Surrogate-model predictions

Crystal  Symmetry  Case  Functional  Remark  Result
monoclinic HfO2  P21/c  Se replacing an O atom next to interstitial H  ML-estimated HSE06  shallow levels aren't counted  +3/+1 ionization level above the VBM 1.64 eV
hexagonal La2O3  -  extra, interstitial Mn atom next to an O atom at an interstitial site  surrogate HSE06  shallow levels aren't counted  ε(+3/+2) − E_V 1.63 eV
Hf0.5Zr0.5O2 in hafnia's polar orthorhombic form, with Hf and Zr in alternate (001) planes  -  single Al atom replacing Zr and substitutional Ca on the Zr site on neighbouring sites  ML-HSE06  shallow levels aren't counted  energy of the -1/-3 transition above the valence band top 1.75 eV
quartz-type GeO2  -  nearest-neighbour configuration of the Ge vacancy and a single Te atom replacing O  ML-predicted HSE06  shallow levels aren't counted  E(+1/0) − E_VBM 2.78 eV